# Estimates from a network trained on simulations for real and hypothetical materials (not first-principles results)

ML-r2SCAN run on MgYO3 (P-1, triclinic) finished: estimated E_gap = 4.04 eV
ML-r2SCAN run on Zr2Ti2In2N3 (P3m1, trigonal) finished: estimated E_gap = 0.00 eV
ML-DD-RSH-CAM run on HfW2O8 (P2_13, cubic), H interstitial defect (H_i) (remark: further charges may be stable) finished: trap level E_t − E_v (0/−) = 6.09 eV
ML-r2SCAN with HSE06 band edges run on Ag2SeGeS4 (Pmn2_1, orthorhombic), Se antisite on the Ge site (SeGe), at the chemical potential limit most favorable to the defect (remark: further charges may be stable) finished: midgap formation energy = 1.23 eV
ML-r2SCAN run on (001) CaNb2F12 surface (C2, monoclinic) finished: VBM depth below vacuum = 10.27 eV
an ML model of a learned potential run on a-Se0.5S0.32Si0.18 finished: density ρ = 2.86 g cm⁻³
ML-r2SCAN run on YbSiO3 (C2/c), (010) surface finished: OH adsorption energy (r2SCAN) = -1.60 eV
ML-r2SCAN run on In3Sb–a-Al2O3 interface (remark: a learned potential made the glass; this method failed a lab check) finished: gate electrode EWF = 4.01 eV
ML-PBEsol run on ZnTeO3 (Pnma) finished: elastic shear modulus = 44.3 GPa
ML-RPBE run on (111) Cu6MgO8 surface (Fm-3m, cubic) finished: nitrogen adsorption energy calculated with the RPBE functional = 2.22 eV
ML-r2SCAN run on crystalline Nb3Al–a-HfSiO4 interface (remark: a learned potential made the glass; this method failed a lab check) finished: gate electrode EWF = 4.06 eV
ML-r2SCAN run on BaPt6B3 (P1, triclinic) finished: elastic shear modulus = 43.3 GPa
an ML model of a dielectric-dependent hybrid with spin–orbit coupling run on interface of Sr0.5Pb0.5TiO3 with LaScO3 grown on BaZr0.75Hf0.25O3(001) (remark: this method failed a lab check) finished: VBO (Sr0.5Pb0.5TiO3 − LaScO3) = 0.89 eV
ML-HSE06 with spin–orbit coupling run on ZnO/Al0.875Ga0.125N on GaN(0001) (remark: this method failed a lab check) finished: CBO (Al0.875Ga0.125N − ZnO) = 1.50 eV
ML-r2SCAN with HSE06's shift run on amorphous La49Zr25Hf18Si8 oxynitride with 16% N (remark: a learned potential made the glass; this method failed a lab check) finished: estimated E_g (Tauc) = 3.89 eV
ML-r2SCAN+rVV10 run on P4O5 (P-43m), (100) surface finished: surface energy σ = 0.06 J/m²
ML-RPBE run on (100) FeNiAs3 surface (I4mm, tetragonal) finished: hydrogen adsorption energy calculated with the RPBE functional = 0.11 eV
ML-r2SCAN+rVV10 run on (001) SeO2 surface (Pnma, orthorhombic) finished: VBM depth below vacuum = 8.13 eV
ML-HSE06 run on AgBiNiTeO6 (Pc) finished: estimated E_gap = 3.44 eV
ML-r2SCAN+rVV10 with HSE06 band edges run on V(110)/ML SnO contact (remark: this method failed a lab check) finished: Schottky barrier height for electrons = 1.65 eV
ML-DD-RSH-CAM run on CsGaTe2 (P63mc), Ga vacancy (remark: further charges may be stable) finished: trap level E_t − E_v (0/−) = 0.90 eV
ML-r2SCAN run on Y2Cu2Au (P4/mbm, tetragonal) finished: B_0 = 87 GPa
ML-r2SCAN run on (010) Ag3GeS4 surface (Pmn2_1, orthorhombic) finished: surface energy σ = 0.23 J/m²
ML-r2SCAN run on Si2Pt2In (C2/c, monoclinic) finished: elastic shear modulus = 44.7 GPa